Estimates for ideal, clean interfaces

NdSe2(100) (P21/c) deposited on MgSiAs2(001) (I-42d)
functional: surrogate r2SCAN+rVV10
work of separation: 0.68 J/m²

AuSn(10-11) (P63/mmc) deposited on Ni2In3(01-11) (P-3m1)
functional: surrogate r2SCAN+rVV10
work of separation: 2.25 J/m²